Surrogate-model predictions

Task: estimate the surrogate r2SCAN+rVV10 result for hexagonal LiPd(10-11) on ε-GaSe(0001) (remark: this method failed a lab check: work of separation).
Answer: work per unit area to separate the interface into two free surfaces 0.88 J/m^2

Q: What does surrogate r2SCAN+rVV10 give for orthorhombic MoP<sub>2</sub>(010) on monoclinic CuAl(10-1)?
A: The work per unit area to separate the interface into two free surfaces is 1.81 J/m^2.

Task: estimate the surrogate r2SCAN+rVV10 result for hexagonal Pr(0001) on cubic LaTe(100).
Answer: work per unit area to separate the interface into two free surfaces 1.24 J/m^2

Q: What does surrogate r2SCAN+rVV10 give for cubic ThN(100) on tetragonal CuGaS<sub>2</sub>(110) (remark: this method failed a lab check: work of separation)?
A: The work per unit area to separate the interface into two free surfaces is 1.76 J/m^2.

Task: estimate the surrogate r2SCAN+rVV10 result for orthorhombic ZrPtGe(101) on cubic ScS(100).
Answer: work per unit area to separate the interface into two free surfaces 1.67 J/m^2

Task: estimate the surrogate r2SCAN+rVV10 result for cubic RhSi(100) on orthorhombic BaSiO<sub>3</sub>(001) (remark: this method failed a lab check: work of separation).
Answer: work per unit area to separate the interface into two free surfaces 0.78 J/m^2

Task: estimate the surrogate r2SCAN+rVV10 result for Co(0001) on Pd-ended PdCoO2(0001) (delafossite structure) (remark: this method has passed no lab check, and failed one on pairs that react).
Answer: reversible work per unit area to separate the interface into two free surfaces 4.91 J/m^2

Task: estimate the surrogate r2SCAN+rVV10 result for hexagonal NbB<sub>2</sub>(11-20) on orthorhombic AlInN<sub>2</sub>(110) [wurtzite (10-10)] (remark: this method failed a lab check: work of separation).
Answer: work per unit area to separate the interface into two free surfaces 2.82 J/m^2

Task: estimate the surrogate r2SCAN+rVV10 result for the Pt<sub>3</sub>Sn(111)/wolframite-type MgWO<sub>4</sub>(010) interface (remark: this method failed a lab check: a work of adhesion's change between two substrates).
Answer: reversible work per unit area to separate the interface into two free surfaces 0.66 J/m^2

Task: estimate the surrogate r2SCAN+rVV10 result for α-Ta(100) on zircon-type TbVO<sub>4</sub>(110) (remark: this method failed a lab check: work of separation).
Answer: work per unit area to separate the interface into two free surfaces 2.45 J/m^2

Q: What does surrogate r2SCAN+rVV10 give for P63/mmc Mo2GaC(0001) on I4/mmm VNi3(101)?
A: The work per unit area to separate the interface into two free surfaces is 5.49 J/m^2.

Q: What does surrogate r2SCAN+rVV10 give for tetragonal Ga<sub>2</sub>AsP(100) [zincblende (110)] on cubic CdSe(110)?
A: The work per unit area to separate the interface into two free surfaces is 0.59 J/m^2.

Q: What does surrogate r2SCAN+rVV10 give for bcc V(100) on zinc-blende BeTe(100) (remark: this method failed a lab check: work of separation)?
A: The work per unit area to separate the interface into two free surfaces is 2.25 J/m^2.

Task: estimate the surrogate r2SCAN+rVV10 result for Cmcm Fe3Al2Si4(010) on Fm-3m LaSb(100).
Answer: work per unit area to separate the interface into two free surfaces 1.48 J/m^2

Task: estimate the surrogate r2SCAN+rVV10 result for cubic GaAs(100) on tetragonal SnF<sub>4</sub>(001).
Answer: work per unit area to separate the interface into two free surfaces 1.03 J/m^2

Q: What does surrogate r2SCAN+rVV10 give for a film of tetragonal Ba2HfS4(001) on cubic K2PtCl6(111)?
A: The work per unit area to separate the interface into two free surfaces is 0.38 J/m^2.